Na₂BaNiNb₂O₈ in P3̄, trigonal by ML-r2SCAN+U -> highest phonon frequency 898 cm-1
CdAl₂Te₄ in I4̄, tetragonal by ML-r²SCAN -> highest phonon frequency 341 cm-1
MgMnAl₂Cr₄Pt in F4̄3m, cubic by ML-r²SCAN -> highest phonon frequency 350 cm-1
LaAlTiO₆ in P3̄1c, trigonal by ML-r²SCAN -> highest phonon frequency 781 cm-1
RbBe(NO2)3 in R3 by ML-r²SCAN -> highest phonon frequency 1479 cm-1
SrHBr in P4/nmm, tetragonal by ML-r2SCAN+rVV10 -> highest phonon frequency 1099 cm-1
RbNaAl₂O(PO₄)₂ in Pnma, orthorhombic by ML-r²SCAN -> highest phonon frequency 1250 cm-1
Lu₂SiSe₄Te in R3, rhombohedral by ML-r²SCAN -> highest phonon frequency 438 cm-1
Ca3Fe2Si3 in P4mm by ML-r²SCAN -> highest phonon frequency 368 cm-1
NbSb₃As₂S₃ in Pm, monoclinic by ML-r²SCAN -> highest phonon frequency 361 cm-1
CaAgInF₆ in P1̄, triclinic by ML-r²SCAN -> highest phonon frequency 534 cm-1
Rb2MoO4 in Fddd by ML-r²SCAN -> highest phonon frequency 894 cm-1
Nd2(TeO4)3 in C2/c by ML-r²SCAN -> highest phonon frequency 851 cm-1
Co₂SbSe in P6̄m2, hexagonal by ML-r2SCAN+rVV10 -> highest phonon frequency 257 cm-1
YInTeSe in R3m, rhombohedral by ML-r2SCAN+rVV10 -> highest phonon frequency 204 cm-1
Pd3Si in P42/n by ML-r²SCAN -> highest phonon frequency 387 cm-1